Surrogate-model predictions for real and hypothetical materials (not calculations)

When glassy Si₀.₈₆Mg₀.₁₄O₀.₆₅₆N₀.₈₀₂ is calculated with ML-r²SCAN+rVV10 (remark: a learned potential made the glass), the formation energy per atom (E_form) is -1.9 eV/atom.